# A fitted model's guesses for materials that may not exist

Sb2S3(100)/Bi2TeO6(010) by ML-r2SCAN+rVV10 with HSE06 band edges => valence offset (film less substrate) 1.74 eV
SrTa2O6(001)/AlGaAs2(100) [zincblende (110)] by ML-r2SCAN+rVV10 with HSE06 band edges => valence offset (film less substrate) -4.05 eV
rhombohedral LaAlO3(01-12)/BeS(110) by ML-r2SCAN+rVV10 with HSE06 band edges => valence offset (film less substrate) -0.77 eV
MgSb2O6(100)/InSe(0001) (P-6m2) by ML-r2SCAN+rVV10 with HSE06 band edges => valence offset (film less substrate) -3.34 eV
InSb(111)A/BeS(110) by ML-r2SCAN+rVV10 with HSE06 band edges => valence offset (film less substrate) 2.66 eV
InAs(110)/Cu2GeSe3(010) by ML-r2SCAN+rVV10 with HSE06 band edges => valence offset (film less substrate) -0.18 eV
WSe2(0001)/hexagonal MoTe2(0001) by ML-r2SCAN+rVV10 with HSE06 band edges => valence offset (film less substrate) 0.02 eV
BaTiF6(01-12)/WO3(001) by ML-r2SCAN+rVV10 with HSE06 band edges => valence offset (film less substrate) -2.19 eV
Rh2O3(100)/rhombohedral Ga2O3(01-12) by ML-r2SCAN+rVV10 with HSE06 band edges => valence offset (film less substrate) 1.70 eV
GeS(100)/cubic ZrO2(110) by ML-r2SCAN+rVV10 with HSE06 band edges => valence offset (film less substrate) 2.72 eV
BaMg2As2(0001)/Bi2OS2(001) by ML-r2SCAN+rVV10 with HSE06 band edges => valence offset (film less substrate) 0.85 eV
KBr(100)/AlGaN2(100) [wurtzite (11-20)] by ML-r2SCAN+rVV10 with HSE06 band edges => valence offset (film less substrate) -1.51 eV
Fm-3m SrF2(111) on P-4m2 AlGaAs2(100) [zincblende (110)] by ML-r2SCAN+rVV10 with HSE06 band edges => valence offset (film less substrate) -5.97 eV
ScAlO3(001)/trigonal SiO2(10-10) by ML-r2SCAN+rVV10 with HSE06 band edges => valence offset (film less substrate) 1.28 eV
RbTmO2(0001)/K2Pt(110), lattice match 2 by ML-r2SCAN+rVV10 with HSE06 band edges (remark: 4f levels left out) => valence offset (film less substrate) 0.34 eV
Te2O5(001)/LiTaO3(11-20) by ML-r2SCAN+rVV10 with HSE06 band edges => valence offset (film less substrate) 0.30 eV